Within ML-HSE06, Ce2GeHg4PbS12 in C2/m, no. 12 is found to have a predicted band gap of 1.6 eV.
Within ML-r²SCAN+rVV10 with HSE06 band edges, Pt(111) [Fm-3m] on Ba3Nb2O8(0001) [R-3m] (remark: this method failed a lab check) is found to have an electron barrier of 3.6 eV.
Zr6Pd5Au in C2/m was studied in ML-r2SCAN, where its shear modulus equals 36 GPa.
CoInY4 in P4/mmm, no. 123 was studied in ML-r2SCAN, where its plasma frequency equals 2.4 eV.